Rough figures, taken from calculations and perturbed at random

formula	system	method	remark	transition level above valence band (+1/0) [eV]
m-hafnium oxide	substitutional Sc impurity at the Hf site next to a substitutional La impurity at the Hf site (Sc_Hf–La_Hf)	approximate HSE06	the host may rearrange around La_Hf–Sc_Hf(+1); a lower state of La_Hf–Sc_Hf(+1) may be missing; the host may rearrange around La_Hf–Sc_Hf(0)	1.41